Properties predicted by machine learning for possibly hypothetical materials (not first-principles results)

Calculations on HfTa₂Pd₉ (space group #139) with ML-DFT-r2SCAN yield a formation energy of -0.58 eV/atom.

Calculations on Li3Ca5La4U3Te8P12 (space group P1) with ML-r²SCAN+rVV10 yield a formation energy of -1.31 eV/atom.

Calculations on Lu₃CoSi₄ (space group #146) with ML-DFT-r2SCAN yield a formation energy of -0.71 eV/atom.

With ML-DFT-r2SCAN, we obtain for Ti₄MnPd₁₅ (space group #123) a formation energy of -0.61 eV/atom.

Calculations on CaMg₈In₁₁Cu₂Pd₄ (space group #147) with ML-r²SCAN+rVV10 yield a formation energy of -0.37 eV/atom.

With ML-DFT-r2SCAN, we obtain for CsRbNpF6 (space group P-31c) a formation energy of -3.56 eV/atom.

With ML-r²SCAN+rVV10, we obtain for Ta2Ni10InSe3 (space group Amm2) a formation energy of -0.34 eV/atom.

With ML-DFT-r2SCAN, we obtain for ScTi4AsP2 (space group Fm-3m) a formation energy of -1.09 eV/atom.

Calculations on ZnHf₃Pt₄Bi₄ (space group #123) with ML-DFT-r2SCAN yield a formation energy of -0.62 eV/atom.

With ML-r²SCAN+rVV10, we obtain for TbSBr (space group P21/c) a formation energy of -2.32 eV/atom.

Calculations on CaPd₃Ge₂ (space group #191) with ML-DFT-r2SCAN yield a formation energy of -0.66 eV/atom.

With ML-B3LYP, we obtain for K₃TaZnAu₂O₁₂ (space group #12) a formation energy of -1.13 eV/atom.

Calculations on Be₂GaPN₄ (space group #82) with ML-DFT-r2SCAN yield a formation energy of -1.01 eV/atom.

Calculations on Mg4TaO4 (space group P21/c) with ML-DFT-r2SCAN yield a formation energy of -2.49 eV/atom.

With ML-HSEsol, we obtain for Ba₂HfGeSb₂Se₈S₃ (space group #14) a formation energy of -1.06 eV/atom.

Calculations on K₃Mg₄Ga₄(WO)F₂₄·H₂O (space group #1) with ML-DFT-r2SCAN yield a formation energy of -3.06 eV/atom.